Fm-3m LiF(100)/F-43m InP(111)B stack, fit 2; ML-r²SCAN+rVV10 with HSE06 band edges; VBO (film − the substrate) -5.11 eV
In₀.₁₈₇₅Ga₀.₈₁₂₅As₀.₆₈₇₅Sb₀.₃₁₂₅/Ge₀.₅Si₀.₅ heterojunction, (001) orientation, at the in-plane lattice constant of GaAs; ML-HSE06 + spin-orbit coupling (remark: this method failed a lab check); VBO (first layer − the second layer) 0.33 eV
Ra₂Cu₃O₅ [Cmmm], 300 K; ML-r²SCAN; isotope-pure lattice thermal conductivity (LTC) 4.6 W m-1 K-1
MgSb₂O₄ [P4₂/mbc], nitrogen incorporated on the oxygen sublattice; ML-r²SCAN with HSE06 band edges (remark: further charges may be stable); E(0/-) - E_VBM 1.27 eV